Approximate values: calculated results with some random noise added.

For reference, the approximate r2SCAN site-energy difference ΔE (Al0.25Ga0.75As interior − GaAs interior) for C_As at the Al0.25Ga0.75As/GaAs(001) interface (1.56×10¹⁴ per cm²) is -0.1 eV.
Estimated relative solute energy in bulk Si0.5Ge0.5 (solute in bulk Si taken as zero) for Tl replacing Ge or Si at the interface between Si0.5Ge0.5 and the Si(110) substrate (1.19×10¹⁴ per cm²) (remark: the alloy is an ordered stand-in) (approximate HSE06): -0.23 eV.
The table lists the approximate r2SCAN site-energy difference ΔE (In0.5Ga0.5P interior − GaAs interior) for Sn replacing Ga or In at the interface of In0.5Ga0.5P grown on GaAs(001) (1.56×10¹⁴ per cm²) as -0.1 eV.
Going by approximate HSE06, the site-energy difference ΔE (Al0.5Ga0.5As interior − GaAs interior) for Cd replacing Al or Ga at the interface of Al0.5Ga0.5As grown on GaAs(001) (1.56×10¹⁴ per cm²) should be 0.1 eV.
The entry for interstitial O at the Ge/Si(001) interface (1.69×10¹⁴ per cm²) (remark: a nearly equal site gives another shift) records the approximate r2SCAN partitioning energy (bulk Ge minus bulk Si) as 1.45 eV.
Within approximate r2SCAN, the relative solute energy in bulk Si0.75Ge0.25 (solute in bulk Si taken as zero) for Sb replacing Ge or Si at the interface between Si0.75Ge0.25 and the Si(110) substrate (1.19×10¹⁴ per cm²) (remark: the alloy is an ordered stand-in) comes to -0.06 eV.
The table lists the approximate HSE06 partitioning energy (bulk Ge minus bulk Si) for gallium substituted for germanium or silicon at the interface of Ge grown on Si(001) (1.69×10¹⁴ per cm²) as about -0.74 eV.
The predicted partitioning energy (bulk Ge minus bulk Si0.25Ge0.75) for B_Ge or B_Si at the Ge/Si0.25Ge0.75(001) heterointerface (1.59×10¹⁴ per cm²) (remark: the alloy is an ordered stand-in), using approximate r2SCAN, is -0.10 eV.
For Cd replacing Ga or In at the interface of In0.5Ga0.5As grown on InP(001) (1.43×10¹⁴ per cm²), we find the approximate HSE06 site-energy difference ΔE (In0.5Ga0.5As interior − InP interior) to be -0.32 eV.
The approximate HSE06 number for the site-energy difference ΔE (AlAs interior − GaAs interior) of Sn replacing Al or Ga at the interface of AlAs grown on GaAs(001) (1.56×10¹⁴ per cm²) is -0.06 eV.
